Compound  Method  Remark  Electron barrier from the first layer into the second [eV]
SrTi₀.₇₅Zr₀.₂₅O₃/Ag₀.₅K₀.₅NbO₃ interface grown on LaScO₃(001)  an ML model of a dielectric-dependent hybrid + SOC  this method failed a lab check  -0.6
LaY₀.₇₅Ga₀.₂₅O₃/Pb₀.₅Sr₀.₅ZrO₃ interface grown on BaSn₀.₅Ge₀.₅O₃(001)  an ML model of a dielectric-dependent hybrid + SOC  this method failed a lab check  -1.4
Ag₀.₅K₀.₅NbO₃/YScO₃ interface grown on CaHf₀.₅Sn₀.₅O₃(001)  an ML model of a dielectric-dependent hybrid + SOC  this method failed a lab check  3.6
Sr0.5Ca0.5HfO3/KTaO3 on KTaO3(001)  an ML model of a dielectric-dependent hybrid + SOC  this method failed a lab check  -2.5
K0.5Na0.5TaO3/NaTa0.5Sb0.5O3 on AgSbO3(001)  an ML model of a dielectric-dependent hybrid + SOC  this method failed a lab check  0.9
β-Al₁.₂₅In₀.₂₅Ga₀.₅O₃/β-Sc₀.₅In₀.₂₅Lu₁.₂₅O₃ interface grown on β-Al₁.₅Ga₀.₅O₃(001)  an ML model of a dielectric-dependent hybrid + SOC  this method failed a lab check  0.9
β-Al1.25Ga0.75O3/β-Al0.5In0.5GaO3 on β-In0.5Ga1.5O3(010)  an ML model of a dielectric-dependent hybrid + SOC  this method failed a lab check  -1.1
K₀.₅Na₀.₅Ta₀.₂₅Nb₀.₇₅O₃/KTaO₃ interface grown on KTaO₃(001)  an ML model of a dielectric-dependent hybrid + SOC  this method failed a lab check  0.5
PbSnO₃/PbZrO₃ interface grown on KTaO₃(001)  an ML model of a dielectric-dependent hybrid + SOC  this method failed a lab check  0.4
β-Ga₁.₅In₀.₅O₃/β-In₀.₅Al₀.₅GaO₃ interface grown on β-Al₁.₂₅In₀.₂₅Ga₀.₅O₃(001)  an ML model of a dielectric-dependent hybrid + SOC  this method failed a lab check  0.3
PbZr0.5Ti0.5O3/BiInO3 on PrScO3(001)  an ML model of a dielectric-dependent hybrid + SOC  this method failed a lab check  0.2
NaTaO₃/Ca₀.₅Ba₀.₅SnO₃ interface grown on NdGaO₃(001)  an ML model of a dielectric-dependent hybrid + SOC  this method failed a lab check  -0.2
BaSnO₃/Sr₀.₅Ba₀.₅HfO₃ interface grown on BaSn₀.₇₅Ge₀.₂₅O₃(001)  an ML model of a dielectric-dependent hybrid + SOC  this method failed a lab check  2.9
PbZrO₃/PbHfO₃ interface grown on LaScO₃(001)  an ML model of a dielectric-dependent hybrid + SOC  this method failed a lab check  -0.1
SrZrO₃/NaSbO₃ interface grown on La₀.₅Bi₀.₅ScO₃(001)  an ML model of a dielectric-dependent hybrid + SOC  this method failed a lab check  -3.3
β-Al₀.₂₅In₀.₂₅Ga₁.₅O₃/β-Ga₁.₅In₀.₅O₃ interface grown on β-AlGaO₃(010)  an ML model of a dielectric-dependent hybrid + SOC  this method failed a lab check  -0.5
Sr0.5Ca0.5HfO3/PbTiO3 on Ca0.5Pb0.5SnO3(001)  an ML model of a dielectric-dependent hybrid + SOC  this method failed a lab check  -2.5
AgNbO₃/KNbO₃ interface grown on AgTaO₃(001)  an ML model of a dielectric-dependent hybrid + SOC  this method failed a lab check  -0.1
CaTiO3/Ba0.5Sr0.5Zr0.25Ti0.75O3 on Ca0.5Pb0.5Hf0.75Sn0.25O3(001)  an ML model of a dielectric-dependent hybrid + SOC  this method failed a lab check  -0.2
BaTiO₃/Ba₀.₅Sr₀.₅Hf₀.₂₅Ti₀.₇₅O₃ interface grown on KTaO₃(001)  an ML model of a dielectric-dependent hybrid + SOC  this method failed a lab check  0.1
β-Ga₁.₇₅In₀.₂₅O₃/β-In₀.₅Al₁.₅O₃ interface grown on β-In₀.₂₅Ga₁.₇₅O₃(010)  an ML model of a dielectric-dependent hybrid + SOC  this method failed a lab check  1.0
KTaO₃/AgTaO₃ interface grown on SrHfO₃(001)  an ML model of a dielectric-dependent hybrid + SOC  this method failed a lab check  0.1
PbHfO₃/BaTiO₃ interface grown on Ba₀.₅Sr₀.₅Hf₀.₂₅Sn₀.₇₅O₃(001)  an ML model of a dielectric-dependent hybrid + SOC  this method failed a lab check  -0.8
β-Al0.25In0.25Ga1.5O3/β-Al0.75Ga1.25O3 on β-Al0.5In0.5GaO3(001)  an ML model of a dielectric-dependent hybrid + SOC  this method failed a lab check  0.5